{"compound": "C6H8KNO4", "space_group": "C2/c", "method": "ML-HSE06", "predicted electronic band gap [eV]": 4.55}
{"compound": "Ta3PC", "space_group": "Cmcm", "method": "ML-r²SCAN", "shear modulus [GPa]": 128}